Estimates, from a fitted model

Columns: ML-estimated thermal conductivity [W/(m K)]; ML-estimated formation enthalpy [eV per atom]
cadmium hafnium arsenide (CdHfAs₂) = 2.84, -0.63
LiNaS = 4.24, -1.41
rubidium neodymium tungsten oxide (RbNdW₂O₈) = 2.43, -2.69
YbSiTe3 (R-3) = 0.97, -0.82
CaMn₃P₄O₁₄ = 2.16, -2.64
potassium dysprosium tungsten oxide (KDyW₂O₈) = 2.89, -2.71
potassium magnesium gallium fluoride (KMgGa₂F₉) = 2.71, -3.22
vanadium niobium selenide (V₀.₉₅Nb₀.₀₅Se) = 4.66, -0.93
LiY0.12Lu0.88F4 = 3.98, -4.03
H₀.₀₆Na₀.₉₄BiO₂ = 1.48, -1.46
Li₃P₀.₅As₀.₅Se₄ (Pmn2₁) = 1.27, -0.85
Hg6P4PdBr6 = 0.55, -0.42
samarium rhodium sulfide (SmRhS₃) = 2.52, -1.43
NbSeN = 9.7, -0.93
CsTe₂Bi (Fm3̄m) = 0.56, -0.63
Cu₅Ge₄H₂O₁₄ (Pbca) = 4.00, -1.40
cadmium mercury telluride (Cd₀.₅Hg₀.₅Te) = 1.27, -0.32
Sr2GeO4 = 2.61, -2.86
samarium strontium sulfide (Sm₂SrS₄) = 1.66, -2.39
holmium nickel oxide (Ho₁.₉₉Ni₀.₀₁O₃) (Ia3̄) = 8.8, -3.91
europium iron gallium phosphide (EuFe₂Ga₂P₄) = 2.80, -0.69
rubidium copper cadmium fluoride (Rb₂Cu₃Cd₂F₁₂) = 1.56, -2.31
copper chromium tin sulfide (CuCr₀.₈₆Sn₁.₁₄S₄) = 1.26, -0.63
lanthanum iron nickel antimonide (La₂FeNiSb₂) = 1.53, -0.81
Yb2Mg3Sc2Ge3O15 = 4.44, -3.09
potassium cadmium bismuth telluride (K₁₉Cd₃BiTe₁₄) = 0.64, -1.02
RbSbSe₂O = 0.82, -0.95
MnMg₂Bi₂ intermetallic = 2.12, -0.25
Ta4CuO11 = 3.01, -2.82
Sr2Ru0.95Ir0.05O4 = 5.2, -2.40
PbBeCo2 (Fm-3m) = 28.9, 0.03
SnS₀.₁Te₀.₉ = 1.49, -0.32